Surrogate-model predictions

cubic gallium monoarsenide, interstitial Li next to interstitial C by estimated HSE06 (remark: shallow levels aren't counted) -> ε(0/1+) − E_v 0.74 eV
zincite (zinc monoxide), Zn-site Sn next to Zn-site B by ML-HSE06 (remark: shallow levels aren't counted) -> ε(1+/3+) − E_v 1.9 eV
HfZrO4 in Pc, B on Hf's site next to Ge on Hf's site, an ordered alloy by surrogate HSE06 (remark: shallow levels aren't counted) -> ε(3−/1−) − E_v 4.28 eV
β-Si3N4 in P63/m, interstitial H next to interstitial Li by ML-estimated HSE06 (remark: shallow levels aren't counted) -> ε(0/2+) − E_v 2.33 eV
monoclinic ZrO2 in P21/c, B on Zr's site next to Ta on Zr's site by ML-HSE06 (remark: shallow levels aren't counted) -> ε(0/1+) − E_v 0.82 eV
cubic diamond (carbon), substitutional O next to substitutional Cl by ML-estimated HSE06 (remark: shallow levels aren't counted) -> ε(1−/0) − E_v 3.74 eV
zinc-blende InP in F-43m, Li on In's site next to Se on P's site by ML-estimated HSE06 (remark: shallow levels aren't counted) -> ε(1−/0) − E_v 0.1 eV
m-hafnium(IV) oxide, interstitial K next to Hf-site B by ML-estimated HSE06 (remark: shallow levels aren't counted) -> ε(0/1+) − E_v 0.81 eV
sinoite (disilicon dinitride oxide), vacant Si site next to O-site As by ML-estimated HSE06 (remark: shallow levels aren't counted) -> ε(2+/3+) − E_v 0.89 eV
diamond cubic elemental silicon in #227, interstitial Mn next to a single vacancy by surrogate HSE06 (remark: shallow levels aren't counted) -> ε(0/1+) − E_v 0.36 eV
corundum (aluminum(III) oxide), Al-site Li next to O-site F by ML-HSE06 (remark: shallow levels aren't counted) -> ε(0/1+) − E_v 0.88 eV
rhombohedral perovskite lanthanum aluminium oxide, interstitial Co next to Al-site Y by ML-HSE06 (remark: shallow levels aren't counted) -> ε(1+/2+) − E_v 2.52 eV
sphalerite-type cadmium(II) telluride, Te-site Cl next to Te-site Br by ML-predicted HSE06 (remark: shallow levels aren't counted) -> ε(0/2+) − E_v 1.41 eV
romarchite (tin(II) oxide), O-site Cl next to Sn-site B by surrogate HSE06 (remark: shallow levels aren't counted) -> ε(0/1+) − E_v 0.09 eV
2H-moly disulfide, interstitial Cr next to S-site C by estimated HSE06 (remark: shallow levels aren't counted) -> ε(0/1+) − E_v 0.42 eV
α-quartz SiO2 in P3221, As on Si's site next to Be on Si's site by ML-estimated HSE06 (remark: shallow levels aren't counted) -> ε(1−/0) − E_v 2 eV